# Predictions of a model fitted to DFT for real and hypothetical materials (not first-principles results)

[ML-r2SCAN+U and HSE06] NiMnSi2O6 (#146): maximum e_33 over all directions = 0.35 C/m²
[ML-r2SCAN] BaBeGeO4 (#8): maximum e_33 over all directions = 0.74 C/m²